1. La$_3$Ti$_6$N$_{11}$ [P4bm, No. 100]: ML-r2SCAN meta-GGA largest shear thickness coupling k2 4.0 %
2. K$_2$In$_4$Ge$_3$Te$_6$ [Amm2, No. 38]: ML-r2SCAN+rVV10 and r2SCAN largest shear thickness coupling k2 2.7 %
3. Pr4NS3F3 [P63mc]: ML-r2SCAN meta-GGA largest shear thickness coupling k2 1.3 %
4. NaBa$_4$SiS$_4$ [I-4, No. 82]: ML-r2SCAN meta-GGA largest shear thickness coupling k2 1.7 %
5. AgZn$_2$AlTe$_4$ [I-42m, No. 121]: ML-r2SCAN+rVV10 and r2SCAN largest shear thickness coupling k2 0.1 %
6. MgZn$_2$S$_3$ [Cc, No. 9]: ML-r2SCAN+rVV10 and r2SCAN largest shear thickness coupling k2 1.4 %
7. La$_3$Si$_6$As$_{11}$WN$_2$ [P4bm, No. 100]: ML-r2SCAN meta-GGA largest shear thickness coupling k2 0.9 %
8. BaSrSiO$_4$ [P2$_1$2$_1$2$_1$, No. 19]: ML-r2SCAN meta-GGA largest shear thickness coupling k2 0.2 %
9. BaBe(AsO$_4$)F [Cc, No. 9]: ML-r2SCAN meta-GGA largest shear thickness coupling k2 1.5 %
10. Cu$_2$InScSe$_2$S$_2$ [C2, No. 5]: ML-r2SCAN meta-GGA largest shear thickness coupling k2 0.6 %
11. BaCoH5 [Pna21]: ML-r2SCAN meta-GGA largest shear thickness coupling k2 3.3 %
12. Ga$_4$PbO$_7$ [Pmn2$_1$, No. 31]: ML-r2SCAN meta-GGA largest shear thickness coupling k2 7.0 %
13. MgCdS$_2$ [I-42d, No. 122]: ML-r2SCAN meta-GGA largest shear thickness coupling k2 4.5 %
14. GeGa$_4$O$_7$ [Pmn2$_1$, No. 31]: ML-r2SCAN meta-GGA largest shear thickness coupling k2 8.0 %
15. Co2NaO6Te [R3, #146]: ML-r2SCAN+U and HSE06 largest shear thickness coupling k2 3.3 %
16. lanthanum chromium borate [R32, No. 155]: ML-r2SCAN+U and HSE06 largest shear thickness coupling k2 9.2 %